Machine-learning estimates, not calculations

Crystal, Symmetry, System, Theory, Remark, Result
baddeleyite-type HfO₂, -, pair made of a Cu-on-Hf substitution and a C-on-O substitution, surrogate HSE, shallow levels aren't counted, transition level ε(4+/5+) measured down from the CBM 4.53 eV
zinc-blende GaAs, F-43m, interstitial Cu next to interstitial Na, ML-HSE, shallow levels aren't counted, transition level ε(0/2+) measured down from the CBM 0.37 eV